Surrogate-model predictions

A defect pair of Ca incorporated on the Si sublattice and O incorporated on the N sublattice in β-silicon nitride was studied in ML-predicted HSE06 (remark: shallow levels aren't counted), where its charge-state transition level (-1/-3) referenced to the VBM equals 5.41 eV.
A defect pair of Ca incorporated on the In sublattice and F incorporated on the O sublattice in bixbyite indium oxide was studied in ML-HSE06, where its E_b (isolated defects minus complex) for Fermi level at the host's own trapped hole's level equals 0.21 eV.
Within estimated HSE06, an Ag-vacancy complex in diamond cubic silicon in Fd-3m, no. 227 (remark: shallow levels aren't counted) is found to have a charge-state transition level (+1/0) referenced to the VBM of 0.14 eV.
A defect pair of Cd incorporated on the Ga sublattice and Ge incorporated on the In sublattice in monoclinic InGaZnO4 (IGZO) in P2/m, no. 10 (long-range-ordered alloy) was studied in surrogate HSE06, where its E_b (isolated defects minus complex) for (Cd_Ga-Ge_In)^0 from Cd_Ga^-1 + Ge_In^+1 equals 0.45 eV.